These calculated values have been blurred a little, so none is exact

{"compound": "monoclinic HfO2", "system": "Mg on Hf's site next to interstitial Li", "method": "approximate HSE06", "remark": "at or just beyond a band edge in HSE06", "transition level above valence band (-1/-2) [eV]": 5.84}